Surrogate-model predictions

ML-estimated HSE06 predicts that a complex of Ba at an Al site and Ge at an Al site in α-Al2O3 (space group R-3c) (remark: shallow levels aren't counted) has a (+1/0) level measured from the valence band maximum of 1.23 eV.
surrogate HSE06 predicts that O on the F sublattice with interstitial Ni as its nearest neighbour in CaF2 (space group Fm-3m) (remark: shallow levels aren't counted) has a thermodynamic charge transition level (0/-1) from the valence band of 6.01 eV.